Surrogate-model predictions

Crystal	Functional	Remark	Result
P4/mcc NbTe4(100) on P-421m BaS3(100)	surrogate r2SCAN+rVV10	this method failed a lab check: work of separation	interface separation energy 0.35 J m-2
P63/mmc MoSe2(0001) on Pbcm CaNb2O4(010)	surrogate r2SCAN+rVV10	-	interface separation energy 0.97 J m-2
cubic magnesium stannide (111) covered by cubic Sc₃InN(111)	surrogate r2SCAN+rVV10	this method failed a lab check: work of separation	interface separation energy 1.33 J m-2
γ′-Cu₃Al(001) covered by orthorhombic palladium monosilicide (101)	surrogate r2SCAN+rVV10	-	interface separation energy 2.9 J m-2
sodium tantalate (010) (orthorhombic perovskite structure)–sodium(110) interface	surrogate r2SCAN+rVV10	this method failed a lab check: a work of adhesion's change between two substrates	work of interfacial separation per unit area 0.72 J m-2
hexagonal molybdenum mononitride (10-11) covered by γ′-Cu₃Al(021)	surrogate r2SCAN+rVV10	-	interface separation energy 2.99 J m-2
P21/m HfSe3(10-1) on R3m Sb2TeSe2(0001)	surrogate r2SCAN+rVV10	-	interface separation energy 0.29 J m-2
hexagonal Ta₂GaC(0001) covered by cubic TbHg(111)	surrogate r2SCAN+rVV10	-	interface separation energy 3.26 J m-2